# Neural-network predictions for known or invented materials (not first-principles results)

## SiO2 (101) [I-42d] on a hexagonal Zr5Al3C (0001) substrate
ML-r2SCAN+rVV10 results
remark: this method failed a lab check
work of separation: 3.0 J/m²

## TiAg2GeO5 (space group No. 33)
ML-r2SCAN meta-GGA results
estimated band gap: 1.6 eV

## (010) SnIr2Sb4Te surface (space group No. 58)
ML-r2SCAN meta-GGA results
surface energy: 0.9 J/m²

## non-crystalline silicon magnesium oxynitride (Si0.91Mg0.09O1.057N0.569)
an ML model of a learned potential results
density: 2.6 g/cm³

## MoNb3Rb2KO12 (space group No. 121)
ML-r2SCAN meta-GGA results
formation energy: -2.6 eV per atom

## RhVS4 (space group No. 5)
ML-HSE06 hybrid DFT results
estimated band gap: 0.9 eV

## MnTeO3 (space group No. 62)
ML-r2SCAN+U, with HSE06's ε∞ results
static dielectric constant: 20

## BiPd7Sb2 (space group No. 47)
ML-r2SCAN meta-GGA results
plasma frequency: 4.3 eV

## LiGaP2Pb2O9 (space group C2)
ML-r2SCAN meta-GGA results
static dielectric constant: 22

## non-crystalline Se0.43S0.4Ga0.09Si0.08
ML-r2SCAN+D3 results
remark: a learned potential made the glass
formation energy: -0.2 eV/atom

## LaSrSbTe (space group No. 160), Rb_Sr, at the defect's most favorable μ limit
ML-r2SCAN+rVV10 with HSE06 band edges results
remark: further charges may be stable
formation energy with Fermi level in mid gap: 0.8 eV

## junction between Sr0.5Ba0.5HfO3 and NaNbO3 (substrate: PrScO3(001))
an ML model of a dielectric-dependent hybrid with spin–orbit coupling results
remark: this method failed a lab check
electron barrier from the first layer into the second: -2.4 eV